Estimates, from a fitted model

For each compound: ML-estimated band gap [eV]; ML-estimated formation energy [eV/atom]; ML-estimated highest phonon frequency [cm⁻¹]; ML-estimated bulk modulus [GPa]
C0.25N0.75 [Fd-3m] = 4.18 0.61 2600 15.2
CeOSbS0.08Se1.92 = 0.60 -1.8 420 65
Rb0.15Na1.85SrSiS4 = 4.27 -1.6 540 35.0
Al0.91In0.09As0.56Sb0.44 = 1.61 -0.40 370 65
EuAg8Sn2HgSe10 = 1.12 -0.42 240 42.0
Ge0.4Sn0.6S = 1.32 -0.47 320 38.4
KGdO2 = 5.28 -3.0 450 80
KTe2Ga = 1.65 -0.8 230 19.9
LiBr0.01Cl0.99 = 9.07 -2.1 210 34.0
BiY0.98Co0.02O3 = 2.61 -2.5 650 84
Ag3As0.4Sb0.6S4 = 1.48 -0.16 390 43.0
ZrSnO3 = 2.65 -2.8 660 27.1
Sb3ClO4 = 3.12 -1.4 670 29.6
FGaS4Sb2 [C2/m] = 1.95 -0.79 430 28.9
Sn2Sb2Te4S = 0.57 -0.28 210 35.7
AgCd2GaSe3.99S0.01 = 1.46 -0.60 250 52
Zn0.96Sr0.04S = 3.55 -1.1 330 73
GdBiAs2O8 = 3.91 -2.0 860 114
RbAsS2 = 2.41 -0.74 400 14.4
Cs2TiBr3Cl3 = 1.87 -1.9 340 12.7
MgIn2Se2S2 = 2.20 -1.0 370 44.6
BaLiYS3 = 3.31 -2.2 350 52
NaTi3(YO3)4 = 3.76 -3.6 770 174
Rb2Hg3Te4 = 1.59 -0.57 170 20.3